Surrogate-model predictions for possibly hypothetical materials (not calculations).

Within ML-r2SCAN meta-GGA, cubic zirconium nickel oxide (Zr3NiO) in Pm-3m, no. 221 is found to have a plasma frequency ω_p of 4.1 eV.
Sr3Zn3Cu7Sn2Rh2 in Amm2 was studied in ML-r2SCAN meta-GGA, where its plasma frequency ω_p equals 3.5 eV.